Estimated by a model fitted to DFT

crystal; theory; remark; result
Pnma Nb2C(100) on P-3m1 SrMg2As2(0001); estimated r2SCAN+rVV10; this method failed a lab check: work of separation; work of separation per unit area 2.2 J m-2
I4/mmm TiH2(101) on P6/mmm ScB2(0001); estimated r2SCAN+rVV10; -; work of separation per unit area 5.4 J m-2
Ga(010) on IrO2(101) (rutile structure); estimated r2SCAN+rVV10; this method has passed no lab check, and failed one on pairs that react; interface separation energy 3.2 J m-2
Ta3B2(111)/InP(110); estimated r2SCAN+rVV10; this method failed a lab check: work of separation; work of separation per unit area 2.8 J m-2
Pnma Pt2Ge3(100) on Pna21 MgSiN2(100); estimated r2SCAN+rVV10; this method failed a lab check: work of separation; work of separation per unit area 1.9 J m-2
Im-3m Mo(110) on Imma BaAg2(011); estimated r2SCAN+rVV10; -; work of separation per unit area 1.9 J m-2
Pm-3m ScAl3(111) on R-3m SnSb2Te4(0001); estimated r2SCAN+rVV10; this method failed a lab check: work of separation; work of separation per unit area 0.8 J m-2
Cu3VS4(110)/TlAlF4(001); estimated r2SCAN+rVV10; -; work of separation per unit area 0.4 J m-2
Pd13Te3(111)/Zr(0001); estimated r2SCAN+rVV10; -; work of separation per unit area 4.4 J m-2
Fdd2 Au2O3(110) on I-42d CdGeAs2(110); estimated r2SCAN+rVV10; -; work of separation per unit area 2.9 J m-2
Ni3Si(110)/cubic CdS(110); estimated r2SCAN+rVV10; this method failed a lab check: work of separation; work of separation per unit area 2.1 J m-2
TiSb2(112)/ZnO(0001)B; estimated r2SCAN+rVV10; this method failed a lab check: work of separation; work of separation per unit area 1.6 J m-2
P63/mmc Mg(10-11) on Pnma SrNbO3(100); estimated r2SCAN+rVV10; -; work of separation per unit area 1.1 J m-2
SrBiO3(010)/KMgF3(100); estimated r2SCAN+rVV10; -; work of separation per unit area 0.8 J m-2
Pt3Si(11-1)/RuAl(111); estimated r2SCAN+rVV10; -; work of separation per unit area 4.2 J m-2
P63/mmc PtSn(10-10) on I4/mcm Mo5Ge3(110); estimated r2SCAN+rVV10; -; work of separation per unit area 2.4 J m-2